Estimates, from a fitted model

# ML-estimated high-frequency permittivity; ML-estimated formation enthalpy [eV/atom]; ML-estimated melting temperature [K]
SnP2O6 = 3.05, -2.18, 855
promethium chromium iron oxide (Pm2Cr2FeO7) = 4.94, -2.88, 2118
Cs2EuHgBr4Cl2 = 3.14, -1.87, 841
SCl4 = 3.73, -0.30, 254
Mn2S3O8 = 2.97, -1.62, 877
thulium tantalum oxide (TmTaO4) = 4.31, -3.57, 2227
calcium copper tin telluride (CaCu4Sn2Te7) = 12.3, -0.41, 994
CdS0.5Te0.5 = 6.3, -0.62, 1349
Si0.57Ge0.43 = 13.1, -0.04, 1363
sodium gallium iodide (NaGaI4) = 3.80, -0.88, 566
europium sulfide (Eu2S3) = 7.9, -2.18, 1834
PCl5 = 3.29, -0.75, 252
yttrium ruthenium oxide (YRuO3) (Pm-3m) = 6.9, -2.48, 1975
barium manganese selenide (BaMnSe2) = 5.7, -1.61, 1578
BaAlInO4 = 3.22, -2.81, 1929
Bi4Ho2O15Si3 = 4.35, -2.54, 1548
barium manganese iodide (BaMnI6) = 4.79, -1.11, 707
Cl4Hg3Mg2O3 = 3.68, -1.47, 890
As3Co2N7 (P-42_1m) = 5.7, 0.23, 947
iron copper chromium sulfide (Fe0.86Cu0.14Cr2S4) = 12.0, -0.74, 1569
strontium lanthanum aluminum oxide (Sr2LaAlO5) = 3.68, -3.44, 2099
lead tin selenide (Pb0.47Sn0.53Se) = 25.2, -0.46, 1170
Ge2Sb2S4Se = 11.3, -0.33, 816
RbGa(NNa2)4 = 4.08, -0.19, 949